Crystal; Symmetry; System; Theory; Work function [eV]
hexagonal GeTc2; #194; (10-13) facet; ML-r2SCAN; 4.6